Ag5 Zr3 (P4/mmm) | ML-r²SCAN | plasma energy ħω_p 3.60 eV
ordered Ba0.5Ca1.5Sc (P-1) | ML-r²SCAN | plasma energy ħω_p 1.34 eV
Mn1 Ni2 Te3 (P6_3/mmc) | ML-r²SCAN | plasma energy ħω_p 3.04 eV
Ba2 Sb1 (I4/mmm) | ML-r²SCAN+rVV10, from the Fermi surface | average plasma frequency 1.75 eV